Estimates from a network trained on simulations for real and hypothetical materials (not calculations):

## hexagonal Ni₈In₄TaTe₈ [P6₃/mmc]
ML-r²SCAN+rVV10 results
shear elastic modulus: 42.2 GPa

## triclinic SrMn₂(PO₄)₂ [P1̄]
ML-r²SCAN+U results
electron effective mass m*: 0.52 m_e

## Fm-3m Ar(111) on P63mc MgTe(11-20)
ML-r²SCAN+rVV10 with HSE06 band edges results
valence band discontinuity ΔE_v (positive if higher in Ar): -5.16 eV

## AgCu2PbSe4 [I-42m]
ML-r²SCAN results
shear elastic modulus: 13.1 GPa

## a-Sb–Se–S (25 at.% Sb, 56 at.% Se and 19 at.% S)
ML-HSE results
remark: a learned potential made the glass
predicted bandgap without tail states: 1.53 eV

## Lu5Si3 on Si(001), with segregated Ba
ML-r²SCAN with HSE06 band edges results
remark: this method failed a lab check
n-type SBH: 0.19 eV

## a-Zr-Ti-Si-O (cation ratio Zr:Ti:Si = 76:21:3)
ML-r²SCAN+rVV10 results
remark: a learned potential made the glass
mass density ρ_m: 5.13 g cm⁻³

## (011̄2)-oriented rhombohedral CaSn₄Se₅ surface [R3̄m]
ML-r²SCAN results
work function: 3.99 eV

## rhombohedral NaCu₄Sb₂ [R3̄m]
ML-r²SCAN results
predicted band-gap energy: 0.00 eV

## (011)-oriented orthorhombic Sc₃Zn₉Al₂ surface [Immm]
ML-r²SCAN results
work function: 4.17 eV

## (010)-oriented orthorhombic SrAu₄Zn surface [Immm]
ML-r²SCAN results
OH adsorption energy (r2SCAN): -0.80 eV

## Al [I4/mmm], dilute V solute
ML-r²SCAN results
enthalpy of dissolution of the solute from its elemental form: -0.65 eV

## VN(110) (rock salt type)/Na(110) interface
ML-r²SCAN+rVV10 results
remark: this method failed a lab check
interfacial work of separation: 1.54 J/m2

## (110)-oriented cubic Zn₂IrCr surface [Fm3̄m]
ML-RPBE results
DFT (RPBE) adsorption energy for S*: -1.64 eV

## junction between Bi₀.₅La₀.₅ScO₃ and NaSb₀.₇₅Ta₀.₂₅O₃ on a (001) GdScO₃ substrate
an ML model of a dielectric-dependent hybrid + SOC results
remark: this method failed a lab check
conduction band discontinuity ΔE_c (positive if higher in NaTa₀.₂₅Sb₀.₇₅O₃): -1.37 eV

## RaSrZr2O6 [P-1]
ML-r²SCANh results
high-frequency dielectric constant ε_∞: 3.90

## monoclinic Al₄GeO₈ [C2/m], (Al_Ge + Ge_Al) defect complex, charge: 0
ML-r²SCAN results
formation energy of a close antisite pair: 0.36 eV

## K in W at 600 K
ML-r²SCAN results
grain boundary segregation free energy: -2.72 eV

## cubic Ca₉SiSb₆Au₂ [P2₁3]
ML-r²SCAN results
isotopically pure average lattice thermal conductivity at 300 K (r2SCAN, BTE): 0.83 W m⁻¹ K⁻¹

## amorphous Ge11Sb18Se71
ML-r²SCAN with HSE06's shift results
remark: a learned potential made the glass; this method failed a lab check
predicted E_g (Tauc): 1.49 eV

## amorphous SiO₂/HfO₂ stack with an oxide layer whose cations are 75% aluminum and 25% tantalum
ML-r²SCAN results
remark: a learned potential made the glass; this method failed a lab check; the HfO2 is largely crystalline
change in threshold voltage: 0.147 V

## tetragonal TiIr₅Al₄ [P4/mmm]
ML-r²SCAN results
bulk elastic modulus: 251 GPa

## Fm-3m CaO(100) on F-43m CdTe(110)
ML-r²SCAN+rVV10 results
remark: this method failed a lab check
interfacial work of separation: 0.34 J/m2

## (001)-oriented monoclinic Sr₂BiAmO₆ surface [P2₁/c]
an ML model of the study of adsorption in HSE06 (starting from r²SCAN's structures) results
H adsorption energy (HSE06): -1.03 eV